Neural-network predictions for materials that may not exist (not simulated directly).

ML-DFT-r2SCAN run on Ti9Cr3S16 (space group P63/m), (10-10) surface finished: surface energy = 0.86 J/m²